# ML estimates for materials that may not exist

| crystal | symmetry | functional | enthalpy of formation [eV per atom] |
|---|---|---|---|
| F8 Te1 Zn2 | C2/m, no. 12 | ML-r2SCAN+rVV10 | -2.32 |
| Ba2Cr2Zn15 | Amm2 | ML-DFT-r2SCAN | -0.11 |
| C7 Rh4 Ru2 Y2 Zr6 | P1, no. 1 | ML-DFT-r2SCAN | -0.66 |
| GaO (gallium monoxide) | P6_3/mmc, no. 194 | ML-DFT-r2SCAN | -1.66 |
| As1 Ba1 Cu1 F1 | Pmm2, no. 25 | ML-DFT-r2SCAN | -1.90 |
| zinc scandium sulfide (ZnSc2S4) | Pnma, no. 62 | ML-r2SCAN+rVV10 | -1.85 |
| BiMgCdO2(AsO4) | P21/c | ML-DFT-HSE06 | -1.62 |
| B3 Bi12 Ir9 Mo4 | Pm, no. 6 | ML-r2SCAN+rVV10 | -0.06 |